Surrogate-model predictions for known or invented materials (not first-principles results)

## Ga₂Cl₄ (space group Pbca)
ML-r²SCAN+rVV10 results
effective mass of electrons: 1.2 m_e

## Mg₉Al₃Bi₂SbTe₉ (space group P1)
ML-r²SCAN results
effective mass of electrons: 0.3 m_e